Rough figures, taken from calculations and perturbed at random

{"compound": "HfO2", "space_group": "Pca21", "system": "interstitial H atom paired with F substituting for O at nearest-neighbour distance", "method": "approximate HSE06", "binding energy with the Fermi level at mid-gap [eV]": -0.06}